Surrogate-model predictions

{"compound": "wurtzite AlN", "system": "Ca–N defect pair (Ca_{Al}–N_{i})", "method": "estimated HSE06", "binding energy E_b (neutral pair from neutral constituents, positive if bound) [eV]": 2.25}
{"compound": "rutile TiO2", "space_group": "P42/mnm", "system": "Mn on Ti's site next to Zr on Ti's site", "method": "ML-HSE06", "binding energy E_b ((Mn_{Ti}-Zr_{Ti})⁺¹ from Mn_{Ti}⁺¹ + Zr_{Ti}⁰, positive if bound) [eV]": 0.01}
{"compound": "cubic BAs", "system": "Nb–Co defect pair (Nb_{B}–Co_{i})", "method": "ML-HSE06", "remark": "shallow levels aren't counted", "(+1/+2) thermodynamic transition level above the valence band edge [eV]": 0.45}
{"compound": "θ-Al2O3", "space_group": "C2/m", "system": "Zn on Al's site next to interstitial Cu", "method": "ML-estimated HSE06", "remark": "shallow levels aren't counted", "(+1/+2) thermodynamic transition level above the valence band edge [eV]": 0.85}